Estimates, from a fitted model

# ML-estimated bulk modulus [gigapascals]; ML-estimated formation enthalpy [eV/atom]; ML-estimated volume per atom [Å³ per atom]; ML-estimated thermal conductivity κ [W/(cm K)]
RhAl3 is 138 -0.67 15.03 0.093
Co2Zr1.71Sn1.29 is 142 -0.55 16.92 0.136
Li2C0.9Si0.1O3 is 39.9 -2.18 9.84 0.0249
FeEuS3 is 63 -1.34 20.1 0.0185
AuInS3 is 34.0 -0.35 22.7 0.0197
Na2SrMnSe3O9 is 51 -1.75 14.52 0.0140
Sc0.6Zr0.4Cl3.3 is 13.2 -2.26 27.1 0.0166
RuS1.881Se0.019 is 190 -0.70 14.67 0.175